To the reader: each result here is what a machine-learned model estimates the named functional would give, not a calculation or measurement. Some random noise has been added.

The short answer is that the surrogate HSE06 pairing energy (isolated neutral defects minus neutral pair, positive if bound) for the Zn-on-B substitution directly beside a single Na interstitial in BN (P63/mmc) is 5.3 eV.
With exchange and correlation described by surrogate HSE06, the binding energy (drop in energy from two distant neutral defects to one neutral pair) for a pair of adjacent defects in zinc-blende ZnS comprising one Ca atom in place of a host Zn atom and an extra Co atom between lattice sites is about 0.6 eV.
Question: For substitutional B on the Mo site and a single Al interstitial in adjacent positions in the bulk 2H-MoS2 lattice, what is the binding energy (separated minus paired, all defects neutral) in surrogate HSE06? Answer: about 2.97 eV.
Going by surrogate HSE06, the binding energy (cost of moving the two defects far apart, all species neutral) for a pair of adjacent defects in GaP (F-43m) comprising the Li_i defect and substitutional Sr on the Ga site should be 2.5 eV.
Surrogate HSE06 puts the pair dissociation energy (energy needed to split the neutral pair into isolated neutral defects) for a pair of adjacent defects in zinc-blende ZnTe comprising an extra Pd atom between lattice sites and Br on the Te sublattice at 0.71 eV.
